Values estimated by a neural network for possibly hypothetical materials:

With ML-HSE06 with spin–orbit coupling, we obtain for the Al0.0625Ga0.9375As0.5625Sb0.4375/InP0.3125As0.6875 heterojunction, strained to InP (110) (remark: this method failed a lab check) a valence band discontinuity ΔEv (positive if higher in the first layer) of 0.3 eV.
Calculations on Ca4Cd3ZnHf8O24 (Pm) with ML-r2SCAN yield a bulk modulus of 173 GPa.
With ML-r2SCAN+rVV10, we obtain for amorphous Sc72P18Si10 oxide (remark: a learned potential made the glass) a mass density ρm of 3.4 g/cm3.
Calculations on Y4Si2O7Se3 (I41/amd) with ML-r2SCAN yield a low-frequency dielectric constant of 19.
With ML-r2SCAN+rVV10, we obtain for Fm-3m BaF2 (111) on top of P-6m2 WC (10-11), fit 4 (remark: this method failed a lab check) an interfacial work of separation of 1.2 J/m².
With ML-r2SCAN, we obtain for Zr3Te4 (P-3m1) a shear elastic modulus of 27 GPa.
Calculations on gallium tantalate (I41/a) with ML-r2SCAN yield an optical permittivity ε_opt of 4.8.
With ML-r2SCAN, we obtain for HoCu2GeIr2(010) surface (Cmc21) a work function of 4.3 eV.